Estimates, from a fitted model

# ML-estimated work function [electron-volts]; ML-estimated polycrystalline bulk modulus [GPa]
ZrS1.48Se0.52 5.30 37.9
Ce5B3 2.31 51
La0.1Ca0.9B6 2.83 166
La0.51Ba0.49B6 2.59 165
La5Mn2 2.91 28.8
Y6HgTe2 3.28 59
BaCuOF 4.11 63
ZrS0.29Se1.71 5.31 37.1
Dy2La3Zn4 3.21 48.4
GdS0.6O5.4 5.37 41.8
RbZn2O4 4.25 63
Ga3H7C2S 4.70 13.7
Mn2Cr2Au 4.34 124
Ca3Sn5 3.68 43.2
La0.7Sr0.3B6 2.51 170
V2Bi 4.25 89